Estimates, from a fitted model

# ML-estimated transverse sound velocity [km·s⁻¹]; ML-estimated bulk modulus [GPa]
Si<sub>0.5</sub>Ge<sub>0.5</sub>C<sub>1.017</sub>B<sub>0.015</sub> = 6.1 200
GaMo<sub>2</sub> = 3.3 220
AgBaLaSe<sub>3</sub> = 2.0 45
Au<sub>3</sub>FeSe<sub>6</sub> = 1.4 40
OsSbZr = 2.5 170
CdNiSe<sub>2</sub> = 1.8 60
GdSnSi = 2.4 73
As<sub>5</sub>CaCe<sub>3</sub> = 2.5 71
Ta2S5 = 2.2 41
OV<sub>2</sub> = 4.1 220
CoHfN = 3.4 260
Eu<sub>2</sub>MgSb<sub>2</sub> = 2.1 40
Nb<sub>3.77</sub>Ge<sub>0.23</sub> = 2.1 180
Si0.6Sn0.4 = 3.2 71
As<sub>4</sub>CdSn<sub>2</sub>Zn = 2.3 59
Lu<sub>5</sub>S<sub>4</sub> = 2.4 100
Ga2P4Se13 = 1.5 18
FeCo<sub>0.4</sub>Ni<sub>0.6</sub> = 2.8 150
SiLa2 = 2.2 49
Ti3GaAsC = 4.1 150
Al<sub>4</sub>GdTi<sub>2</sub> = 3.7 90
Ta3CdInAg4S12 = 2.0 58
SrFe<sub>1.8</sub>Ni<sub>0.2</sub>As<sub>2</sub> = 2.4 65
Cu<sub>3</sub>Na<sub>12</sub>Si<sub>4</sub> = 2.5 25